Calculated results with some random noise added

crystal	space group	system	functional	result
monoclinic HfO2	-	calcium at a hafnium site next to calcium on the hafnium site	approximate HSE06	defect-pair binding energy for Ca_Hf(-2) + Ca_Hf(-2) → Ca_Hf–Ca_Hf(-4) -0.83 eV
4H-SiC	-	O on C's site next to a vacancy of C	approximate HSE06	binding energy (positive if they attract) (O_C(+2) + v_C(+2) → O_C–v_C(+4)) -1.44 eV
HfZrO4	Pc	scandium at a hafnium site paired with yttrium substituting for zirconium, an ordered alloy	approximate HSE06	binding energy (positive if they attract) (between neutral defects) 0.26 eV
low quartz (SiO2)	-	Sn_Si-O_i pair	approximate HSE06	association energy for Sn_Si(0) + O_i(-2) → Sn_Si–O_i(-2) 1.5 eV
wurtzite AlN	-	one Ca atom in place of a host Al atom in the first coordination shell of Sc occupying one Al site	approximate HSE06	defect-pair binding energy for Ca_Al(-1) + Sc_Al(0) → Ca_Al–Sc_Al(-1) 0.03 eV
α-Al2O3	R-3c	nearest-neighbour pair of C on the Al sublattice and one Ge atom in place of a host Al atom	approximate HSE06	charge-conserving binding energy for C_Al(0) + Ge_Al(+1) → C_Al–Ge_Al(+1) 0.78 eV